According to ML-DFT (r2SCAN), Zr2NiSi4VTe in #65 has a predicted energy gap of 0.00 eV.
At the ML-DFT (r2SCAN) level, TaZr5 in P4/mmm shows a predicted energy gap of 0.00 eV.
At the ML-DFT (r2SCAN) level, CaLa2SiN in #123 shows a predicted energy gap of 0.00 eV.
According to ML-r2SCAN+rVV10, Li16In15RuTe24Se8 in #1 has a predicted energy gap of 0.76 eV.
According to ML-r2SCAN+rVV10, Rb2HfTe2Cl in P63/mmc has a predicted energy gap of 0.00 eV.
At the ML-DFT (r2SCAN) level, KSbO2(HPO4) in #61 shows a predicted energy gap of 3.82 eV.
According to ML-DFT (r2SCAN), MgCo2Zn in P4/mmm has a predicted energy gap of 0.00 eV.
At the ML-DFT (r2SCAN) level, Mg2NbN3 in #70 shows a predicted energy gap of 1.33 eV.